Estimates, from a fitted model

# ML-estimated volume per atom [Å³/atom]; ML-estimated bulk modulus [GPa]; ML-estimated energy of formation [eV/atom]
Li2ZrCl6 | 22.6 18 -2.12
ErCdNi4 | 14.30 140 -0.36
C4Cl3H6Pt6 (C2/c) | 14.20 37 -0.10
Na8SnO6 | 13.44 60 -1.71
Zn2Tb2SiO7 | 12.32 140 -3.07
Tb3TaS3O4 | 16.32 110 -3.02
Cs3V2Co3TeO14 | 16.08 61 -1.89
Ru3Pb15O14 | 19.24 41 -1.00